Machine-learning estimates, not calculations

hexagonal MgB₂(101̄1)/cubic CoAl(110) interface by ML-predicted r2SCAN+rVV10 => interface separation energy 2.92 J/m2
cubic Pd(110)/tetragonal BaSe₃(100) interface by ML-predicted r2SCAN+rVV10 (remark: this method failed a lab check: work of separation) => interface separation energy 2.33 J/m2
P-421c Pd4S(001) on Pnma Ni2Si(001) by ML-predicted r2SCAN+rVV10 => interface separation energy 4.36 J/m2
Pm-3m Na3OCl(100) on Pnnm RuAs2(101) by ML-predicted r2SCAN+rVV10 => interface separation energy 1.37 J/m2
tetragonal ZnCN₂(110)/tetragonal BaTiO₃(110) interface by ML-predicted r2SCAN+rVV10 => interface separation energy 0.85 J/m2
P63/mmc C(0001) on P63/mmc Ru(10-10) by ML-predicted r2SCAN+rVV10 => interface separation energy 0.82 J/m2
orthorhombic NiSi(001)/cubic Ge(111) interface by ML-predicted r2SCAN+rVV10 (remark: this method failed a lab check: work of separation) => interface separation energy 2.03 J/m2
Fdd2 Y3Ge5(001) on I41/amd Mo2N(100) by ML-predicted r2SCAN+rVV10 => interface separation energy 3.1 J/m2
hexagonal Ti₂InN(0001)/orthorhombic Cu₂HgSiS₄(010) interface by ML-predicted r2SCAN+rVV10 (remark: this method failed a lab check: work of separation) => interface separation energy 3.18 J/m2
cubic Au(100)/tetragonal TaAs(101) interface by ML-predicted r2SCAN+rVV10 => interface separation energy 2.46 J/m2
tetragonal RuO₂(100)/cubic YAg(110) interface by ML-predicted r2SCAN+rVV10 => interface separation energy 3.7 J/m2
tetragonal MoO₂(100)/trigonal Li₂ZrF₆(101̄0) interface by ML-predicted r2SCAN+rVV10 (remark: this method failed a lab check: work of separation) => interface separation energy 0.38 J/m2